Output of a DFT surrogate for materials that may not exist (not calculations)

With ML-HSE06 with spin–orbit coupling, we obtain for the interface of Ge with In$_{0.3125}$Al$_{0.25}$Ga$_{0.4375}$As$_{0.75}$Sb$_{0.25}$ (substrate: GaAs$_{0.8125}$Sb$_{0.1875}$(001)) (remark: this method failed a lab check) an electron barrier from the first layer into the second of 0.13 eV.

Calculations on the amorphous Dy$_{2}$Si$_{2}$O$_{7}$/4H-SiC heterojunction with ML-r²SCAN with hybrid band edges (remark: a learned potential made the glass; this method failed a lab check; 4f levels left out) yield an electron barrier of 1.58 eV.